Task: estimate the ML-r²SCAN result for Al4Gd2CaSiO12 in I41/acd.
Answer: total (electronic + ionic) dielectric constant 14.2

Q: What does ML-r2SCAN+U, with HSE06's ε∞ give for WCdCa2O6 in P21/c?
A: The total (electronic + ionic) dielectric constant is 25.8.